At the ML-r2SCAN level, Al5Pd2 (C2/c) shows a phonon-limited resistivity at 300 K of 17.0 μΩ cm.